# Values estimated by a neural network for materials that may not exist

ML-DFT (r2SCAN) run on SnNaLa₃S₇ (P6₃, No. 173) finished: ε(0) = 16.2
ML-DFT (r2SCAN) run on Nb₄BSe₅ (C2/m, No. 12), neutral Se monovacancy, selenium chemical potential at its upper limit finished: ΔEf = 2.93 eV
ML-r2SCAN with HSE06's shift run on melt-quenched amorphous phosphorus boron germanium oxide (P₀.₆₃B₀.₁₉Ge₀.₁₈O₂.₂₂) (remark: a learned potential made the glass; this method failed a lab check) finished: estimated E_Tauc = 6.02 eV
ML-hybrid DFT (HSE06) run on Li₂GeTe₃ (Cmc2₁, No. 36), (010)-oriented surface, from the bulk band edges finished: VBM depth below vacuum = 5.59 eV
ML-r2SCANh run on VGa₃Ca₃Si₂O₁₄ (P321, No. 150) finished: ε(0) = 24.4
ML-DFT (r2SCAN) run on In (I4/mmm), dilute Bi solute finished: solution energy E_sol (elemental solute reference) = 0.36 eV
ML-r2SCAN+D3 run on melt-quenched amorphous Se-As-Sb (30 at.% As and 28 at.% Sb, balance Se) (remark: a learned potential made the glass) finished: formation energy = -0.05 eV per atom
ML-r2SCAN with HSE06's shift run on amorphous Nb34As16Te50 (remark: a learned potential made the glass; this method failed a lab check) finished: estimated E_Tauc = 1.39 eV
ML-HSE06 + spin-orbit coupling run on In₀.₃₁₂₅Ga₀.₆₈₇₅As₀.₅Sb₀.₅/GaAs₀.₃₇₅Sb₀.₆₂₅ heterostructure, coherently strained to (110)-oriented InP₀.₉₃₇₅Sb₀.₀₆₂₅ (remark: this method failed a lab check) finished: barrier height for electrons going from In₀.₃₁₂₅Ga₀.₆₈₇₅As₀.₅Sb₀.₅ to GaAs₀.₃₇₅Sb₀.₆₂₅ = 0.13 eV
ML-hybrid DFT (HSE06) run on AgIn₃Rb₂Fr₆F₁₈ (Fm-3m, No. 225) finished: estimated electronic band gap = 4.94 eV
ML-hybrid DFT (HSE06) run on MoSrAsO₆ (P312, No. 149) finished: ε∞ = 3.87
ML-hybrid DFT (HSE06) run on WLi₂F₆ (P4₂/mnm, No. 136) finished: ε∞ = 2.30
ML-r2SCAN with HSE06 band edges run on Mg₃La contact on SiGe(110) (remark: this method failed a lab check) finished: n-type SBH = 0.62 eV
ML-HSE06 + spin-orbit coupling run on In₀.₇₅Al₀.₂₅As₀.₉₃₇₅P₀.₀₆₂₅/Al₀.₅₆₂₅Ga₀.₄₃₇₅Sb heterostructure, coherently strained to (001)-oriented InP (remark: this method failed a lab check) finished: barrier height for holes going from In₀.₇₅Al₀.₂₅As₀.₉₃₇₅P₀.₀₆₂₅ to Al₀.₅₆₂₅Ga₀.₄₃₇₅Sb = -0.75 eV
ML-DFT (r2SCAN) run on melt-quenched amorphous SiSrYON (23.3 at.% Si, 11.3 at.% Sr, 5.6 at.% Y, 46.6 at.% O and 13.2 at.% N) (remark: a learned potential made the glass) finished: formation energy = -2.75 eV per atom
ML-hybrid DFT (HSE06) run on Zn₂BaSi₂O₇ (Cmcm, No. 63), K replacing Zn (remark: further charges may be stable) finished: transition level ε(0/-1) measured from the VBM = 0.68 eV